Formula & Space group & Theory & C44 [GPa] \\
\hline
PtCo3Ca2 & R-3m, no. 166 & ML-r2SCAN & 42.0 \\
Pd8YCa7 & Pmm2, no. 25 & ML-r2SCAN & 24.8 \\